Machine-learning estimates, not calculations

At the surrogate HSE06 level, a complex of substitutional phosphorus on the aluminum site and substitutional yttrium on the aluminum site in alpha-aluminum oxide (R-3c) (remark: shallow levels aren't counted) shows an ε(0/2−) − E_v of 6.04 eV. According to ML-estimated HSE06, a complex of substitutional boron and substitutional palladium in silicon (Si) has an E_bind (energy released on pairing) for B(Si)[−] + Pd(Si)[0] -> (B(Si)-Pd(Si))[−] of 0.1 eV. According to surrogate HSE06, a complex of substitutional chlorine on the selenium site and an iron interstitial in 2H-tungsten diselenide has an E_bind (energy released on pairing) for neutral defects of 0.36 eV. According to estimated HSE06, Hf on Zr's site next to Mo on Zr's site in monoclinic ZrO2 (P21/c) (remark: shallow levels aren't counted) has an ε(2+/+) − E_v of 2.72 eV. At the surrogate HSE06 level, a complex of substitutional zirconium on the silicon site and a silicon monovacancy in disilicon dinitride oxide (Si2N2O) (Cmc21) shows an E_bind (energy released on pairing) for neutral defects of 1.66 eV. According to ML-HSE06, a complex of substitutional lithium on the zirconium site and substitutional manganese on the zirconium site in ordered Hf0.5Zr0.5O2 (Pc) (an ordered alloy) (remark: shallow levels aren't counted) has an ε(4−/5−) − E_v of 3.36 eV. According to ML-estimated HSE06, a complex of substitutional sulfur on the nitrogen site and a manganese interstitial in aluminum nitride (AlN) has an E_bind (energy released on pairing) for S(N)[+] + Mn(i)[0] -> (S(N)-Mn(i))[+] of 0.1 eV. At the surrogate HSE06 level, a complex of substitutional fluorine on the phosphorus site and substitutional gallium on the indium site in indium phosphide (InP) shows an E_bind (energy released on pairing) for E_F at the VBM of 0.3 eV.